Neural-network predictions for real and hypothetical materials.

Crystal  Method  Shortest interatomic distance across the interface [Å]
AlB2-type YSi₂(101̄1) on ScAlN₂(010) [wurtzite (10-10)], coincidence cell 2  ML-r2SCAN+rVV10  1.77
SrAs(101̄0) on BaSi₂O₅(100)  ML-r2SCAN+rVV10  2.55
AlAs(110) on ScNiSb(110)  ML-r2SCAN+rVV10  2.38
MnO(100) on NbFeSb(110)  ML-r2SCAN+rVV10  2.03
P-3m1 HfSe2(0001) on Fm-3m Xe(111)  ML-r2SCAN+rVV10  3.89
Cmcm ScGe2(010) on Pnma P2O5(100)  ML-r2SCAN+rVV10  2.28
P4/mmm CoPt(101) on Fm-3m Mg2Sn(110)  ML-r2SCAN+rVV10  2.60
Nb₃Sn(100) on rhombohedral BaTiO₃(112̄0), coincidence cell 2  ML-r2SCAN+rVV10  1.99
YMg(100) on ZrS(001)  ML-r2SCAN+rVV10  2.66
P63/mmc Ru(0001) on R3m BaTiO3(11-20)  ML-r2SCAN+rVV10  2.06
BaF₂(111) on CaWO₄(112)  ML-r2SCAN+rVV10  2.16
MgF₂(100) on PbSe(100), coincidence cell 2  ML-r2SCAN+rVV10  2.88